Surrogate-model predictions for known or invented materials (not first-principles results).

- O6RbSi2Y (C2/m): ML-r2SCAN0, of the electrons alone, at long wavelengths n 1.602
- Mn2O6ScTa (C222_1): ML-r2SCAN+U shifted to the HSE06 gap optical anisotropy Δn (589 nm) 0.046
- Pd2PaS4 (I41/a): ML-DFT-r2SCAN net magnetization 0.000 Bohr magnetons per atom
- InLi3O8P2 (C2/m): ML-r2SCAN shifted to the HSE06 gap linear absorption coefficient (direct transitions, 589 nm) 0.0 per μm
- Bi2HgTe4 (C2/m), neutral vacant Te site: ML-r2SCAN+rVV10 vacancy-induced change in total magnetic moment 0.001 μ_B
- CaIrIn4 (Pmma): ML-DFT-r2SCAN formation energy per atom including spin-orbit coupling -0.45 eV/atom
- B6Sb (P-3m1), at 300 K: ML-DFT-r2SCAN median group speed of heat-conducting phonon modes 4.98 km s⁻¹
- ordered CdTe0.25Se0.75 (Pmm2), at 300 K: ML-r2SCAN+rVV10 phononic part of the thermal conductivity 3.6 W m-1 K-1